Surrogate-model predictions

When a defect pair of Te-site N and Te-site Cl in cadmium telluride (CdTe) is calculated with ML-predicted HSE06 hybrid DFT, the complex binding energy for p-type limit, E$_{F}$ = E$_{v}$ (positive = bound) is 0.34 eV. When H$_{i}$ migration in anatase titanium dioxide in I4$_{1}$/amd (charge state -1) is calculated with surrogate r2SCAN meta-GGA, the migration barrier is 0.71 eV. When Ti on Al's site next to interstitial K in wurtzite AlN in P63mc is calculated with ML-estimated HSE06 hybrid DFT, the complex binding energy for Ti$_{Al}$ (q = -1) + K$_{i}$ (q = +1) -> (Ti$_{Al}$-K$_{i}$) (q = 0) (positive = bound) is 1.16 eV. We ran surrogate HSE06 hybrid DFT on a defect pair of Li in an interstitial position and Zr-site Ni in monoclinic zirconia in P2$_{1}$/c and found that its complex binding energy for Ni$_{Zr}$ (q = +1) + Li$_{i}$ (q = +1) -> (Ni$_{Zr}$-Li$_{i}$) (q = +2) (positive = bound) is 0.26 eV. When a defect pair of Hf-site In and Hf-site Cu in m-hafnium oxide is calculated with estimated HSE06 hybrid DFT (remark: shallow levels aren't counted), the (+/0) defect level above the top of the valence band is 0.38 eV. We ran surrogate HSE06 hybrid DFT on a defect pair of In-site Nb and In-site Ca in bixbyite indium oxide in Ia$\bar{3}$ and found that its complex binding energy for Ca$_{In}$ (q = 0) + Nb$_{In}$ (q = +2) -> (Ca$_{In}$-Nb$_{In}$) (q = +2) (positive = bound) is 0.43 eV. When F on C's site next to P on Si's site in 3C-SiC in F-43m is calculated with ML-HSE06 hybrid DFT (remark: shallow levels aren't counted), the (+/0) defect level above the top of the valence band is 2.05 eV. We ran ML-estimated HSE06 hybrid DFT on a defect pair of a Si vacancy defect and Si-site Ga in zircon-type hafnium silicate and found that its complex binding energy for Ga$_{Si}$ (q = -1) + v$_{Si}$ (q = -4) -> (Ga$_{Si}$-v$_{Si}$) (q = -5) (positive = bound) is -1.23 eV. We ran ML-HSE06 hybrid DFT on a defect pair of P-site O and In-site C in indium phosphide (InP) (remark: shallow levels aren't counted) and found that its (+/0) defect level above the top of the valence band is 0.85 eV. We ran ML-HSE06 hybrid DFT on Fe migration by the vacancy mechanism in GeO2 in P42/mnm (rutile, on Ge's site, paired with a vacancy of Ge, charge -3) and found that its migration barrier is 2.85 eV. When a defect pair of N in an interstitial position and a vacancy in silicon (Si) is calculated with surrogate HSE06 hybrid DFT (remark: shallow levels aren't counted), the acceptor ionization energy (0/-) is 0.78 eV. When a defect pair of an O vacancy defect and Zn-site C in zinc oxide (ZnO) is calculated with ML-estimated HSE06 hybrid DFT, the complex binding energy for E$_{F}$ = E$_{v}$ + E$_{g}$/2 (positive = bound) is -0.02 eV. We ran ML-estimated HSE06 hybrid DFT on a defect pair of Ni in an interstitial position and Li in an interstitial position in zinc-blende GeSi (ordered alloy structure) and found that its complex binding energy for neutral pair from neutral constituents (positive = bound) is 0.14 eV. We ran ML-estimated HSE06 hybrid DFT on the Nb–vacancy pair moving on the C sublattice in diamond-cubic carbon in Fd$\bar{3}$m (charge state +2) and found that its migration barrier is 9.43 eV. We ran estimated HSE06 hybrid DFT on a defect pair of Ga-site Hf and Ga-site Be in gallium nitride (GaN) and found that its complex binding energy for Be$_{Ga}$ (q = -1) + Hf$_{Ga}$ (q = +1) -> (Be$_{Ga}$-Hf$_{Ga}$) (q = 0) (positive = bound) is 0.59 eV. When Ag on Si's site next to Mn on Si's site in beta-Si3N4 in P63/m is calculated with ML-predicted HSE06 hybrid DFT, the complex binding energy for E$_{F}$ = E$_{v}$ + E$_{g}$/2 (positive = bound) is 0.08 eV. We ran ML-predicted r2SCAN meta-GGA on the S–vacancy pair moving on the F sublattice in fluorite-type calcium fluoride in Fm$\bar{3}$m (charge state 0) and found that its migration barrier is 1.85 eV. When a defect pair of Y-site La and O-site Cl in cubic yttrium oxide in Ia$\bar{3}$ is calculated with ML-estimated HSE06 hybrid DFT, the complex binding energy for Cl$_{O}$ (q = +1) + La$_{Y}$ (q = +1) -> (Cl$_{O}$-La$_{Y}$) (q = +2) (positive = bound) is 0.1 eV. When Li on Al's site next to Si on Al's site in α-Al2O3 in R-3c is calculated with estimated HSE06 hybrid DFT (remark: shallow levels aren't counted), the (-/3-) defect level above the top of the valence band is 7.77 eV. When Ca on Si's site next to Ta on Si's site in ZrSiO4 in I41/amd is calculated with ML-estimated HSE06 hybrid DFT (remark: shallow levels aren't counted), the (2+/+) defect level above the top of the valence band is 0.5 eV. We ran estimated HSE06 hybrid DFT on a defect pair of Ga-site Li and Ga-site K in gallium arsenide (GaAs) (remark: shallow levels aren't counted) and found that its (-/2-) defect level above the top of the valence band is 0.53 eV. When a defect pair of O-site S and Ga-site C in monoclinic gallium oxide is calculated with ML-estimated HSE06 hybrid DFT, the complex binding energy for C$_{Ga}$ (q = +1) + S$_{O}$ (q = +4) -> (C$_{Ga}$-S$_{O}$) (q = +5) (positive = bound) is 0.86 eV. We ran estimated r2SCAN meta-GGA on Ca$_{i}$ migration in aluminum arsenide (AlAs) (charge state +2) and found that its migration barrier is 1.51 eV. When a defect pair of Si-site K and Si-site Be in quartz (silica) in P3$_{2}$21 is calculated with ML-predicted HSE06 hybrid DFT (remark: shallow levels aren't counted), the (4-/5-) defect level above the top of the valence band is 5.2 eV.